We used a machine-learned model to estimate what the named method would give for every value below; these are not calculations or measurements. Some random noise has been added.

For one Te atom in place of a host Si atom at an interface site in the TiPt8/Si(110) stack (remark: an idealized interface), we find the ML-r2SCAN best-site segregation energy to be -1.5 eV.
Method: ML-HSE06; property: pairing energy (isolated neutral defects minus neutral pair, positive if bound); structure: a vacant W site immediately neighbouring substitutional Cu on the W site in 1L-WSe2; value: 1.0 eV.
In ML-HSE06, the pairing energy for neutral pair from neutral constituents (positive if bound) associated with the lithium-nitrogen pair (Li_Ge–N_i) in germanium (Ge) is 1.83 eV.
For the work of separation (relaxed separated slabs minus the joined interface, per unit area, with the impurity on its preferred side) of orthorhombic perovskite-structured YAlO3(100) covered first with Al at 9.6 atoms per nm² and then with In(101) (remark: this method failed a lab check: a work of adhesion's change between two substrates), ML-r²SCAN+rVV10 yields 1.3 J m-2.
The ML-r2SCAN functional places the relaxed work of separation (impurity left on the energetically preferred surface) for TiN(001)/rock salt-structured NaCl(001) with B at 1/2 monolayer coverage between film and substrate (remark: not checked against measurements) at 0.02 J m-2.
Within the ML-HSE06 approximation, the defect-pair binding energy for a defect pair in 1L-MoTe2 with S on the Mo sublattice next to a single Ag adatom (remark: all defects neutral) takes the value 1.57 eV.
The ML-HSE06 result for the Eb for neutral pair from neutral constituents (energy cost of separating the pair) of a silver interstitial next to substitutional antimony (Ag_i–Sb_Ge) in diamond-cubic germanium (Fd-3m, #227) is 0.1 eV.
The value we adopt for the ML-r2SCAN work of adhesion (energy per area to part the interface into relaxed surfaces, leaving the impurity where the energy is lower) of Cu(001) deposited over an amount of F equivalent to 0.38 ML on TaN(110) (rock salt type) (remark: not checked against measurements) is about 0.24 J m-2.
For the impurity-modified work of separation of the Au(111)/B-type pentoxide-structured Nb2O5(111) interface after the addition of B at 2/3 monolayer coverage (remark: this method failed a lab check: a work of adhesion's change between two substrates), ML-r²SCAN+rVV10 yields 1.56 J m-2.
The ML-HSE06 value of the interstitial trapping energy for the Fe interstitial added to a single SV defect in Ge (remark: all defects neutral) is 3.5 eV.
As for Cu(111) deposited over 9.5e14 atoms/cm² of S on MoSi-ended A15-structured Mo3Si(001) (remark: this method has passed no lab check, and failed one on pairs that react), the work of separation (relaxed, with the impurity staying on whichever surface gives the lower energy) with ML-r²SCAN+rVV10 comes out at 1.6 J m-2.
The ML-HSE06 result for the complex binding energy (positive = bound) for neutral pair from neutral constituents of the As(S)-Bi(S) associate in 2H-molybdenum disulphide (P6_3/mmc) is 0.4 eV.
[ML-HSE06] The binding energy E_b (positive means attraction) for neutral pair from neutral constituents for F_O-Sr_Sc in cubic Sc2O3 is about 5.6 eV.
This section concerns Zn at an interstitial site trapped by the Be4V cluster in elemental silicon-I, whose capture energy (drop in energy on adding one neutral interstitial to the neutral cluster) in ML-HSE06 is 3.00 eV.
For the Sb(0001)/Re-ended rhenium diboride-structured ReB2(0001) boundary decorated with N impurities at 1.2e15 cm⁻² (remark: not checked against measurements), the ML-r2SCAN relaxed work of adhesion is 0.13 J m-2.
This section concerns the B_i-C_Ge associate in germanium (Ge), whose binding energy E_b for neutral pair from neutral constituents (positive means attraction) in ML-HSE06 is 3.1 eV.
Checked the ML-r2SCAN film-substrate work of separation (including relaxation, with the impurity remaining on the surface where it is more stable) for Al2O3(100) (β-gallia type) coated with Ir(001), with 2/3 ML of C at the boundary (remark: not checked against measurements) and got 0.00 J m-2.
